Estimates only: a machine-learned model predicted what each named method would give, and no value below is a calculation or measurement. Some random noise has been added.

ML-predicted r2SCAN+rVV10 puts the work of adhesion (energy per area to part the interface into relaxed surfaces, leaving the impurity where the energy is lower) for the W(110)/HfN(110) (rock salt structure) stack with 1.3e15 S atoms per square centimetre between the layers (remark: this method has passed no lab check, and failed one on pairs that react) at about 2.4 J/m².
Estimated relaxed work of separation for the interface between Ag(001) and MgF2(110) (rutile structure) containing 4.0 B atoms per square nanometre (remark: this method failed a lab check: a work of adhesion's change between two substrates) (ML-predicted r2SCAN+rVV10): about 0.5 J/m².
For the relaxed work of adhesion of a film of Ti(0001) on Ga-ended Ti2GaC(0001) (211 MAX structure) with B at 0.43 monolayer coverage at the interface (remark: this method has passed no lab check, and failed one on pairs that react), ML-predicted r2SCAN+rVV10 yields 3.5 J/m2.
The ML-predicted r2SCAN+rVV10 data give the relaxed separation work for the Nb(110)-on-matlockite-type LaOCl(001) interface carrying Cl at 2/3 monolayer coverage (remark: this method failed a lab check: a work of adhesion's change between two substrates) as 0.5 J/m2.
The short answer is that the ML-predicted r2SCAN relaxed adhesion energy (work per area to split the interface, minimized over which surface keeps the impurity) for the W(110)/CaO(110) (rock salt structure) stack with Mn impurities at 6.2e14 cm⁻² between the layers (remark: not checked against measurements) is 2.99 J/m².
Density functional theory with ML-predicted r2SCAN puts the relaxed separation work (lower of the values for leaving the impurity on the film or on the substrate) for the TiAl(101)/Ti-ended Mn5Si3-type Ti5Si3(10-11) boundary decorated with 12.3 atoms/nm² of Cr (remark: not checked against measurements) at about 3.8 J/m².
